ML estimates for materials that may not exist (not simulated directly)

formula & space group & theory & 589 nm absorption coefficient due to k-conserving transitions [per μm] \\
\hline
RaSiF6 & Fm-3m & ML-r²SCAN shifted to the HSE06 gap & 0.0 \\
monoclinic Tl$_{3}$AcSb$_{2}$Te$_{6}$ & C2/m & ML-r²SCAN+rVV10 shifted to the HSE06 gap & 45.1 \\
K3La2AcS6 & P3m1 & ML-r²SCAN+rVV10 shifted to the HSE06 gap & 0.0 \\
orthorhombic RaSrCu$_{4}$O$_{8}$ & Pnma & ML-r²SCAN+U shifted to the HSE06 gap & 0.0 \\
KBrCl4 & C2/c & ML-r²SCAN shifted to the HSE06 gap + SOC & 0.0 \\
cubic La$_{2}$Hf$_{3}$O$_{9}$ & I23 & ML-r²SCAN shifted to the HSE06 gap & 0.0 \\
triclinic MgNiV$_{4}$O$_{12}$ & P1 & ML-r²SCAN+U shifted to the HSE06 gap & 0.0 \\
monoclinic Na$_{3}$Sr(CO$_{3}$)(PO$_{4}$) & P2$_{1}$/m & ML-r²SCAN+U shifted to the HSE06 gap & 0.0 \\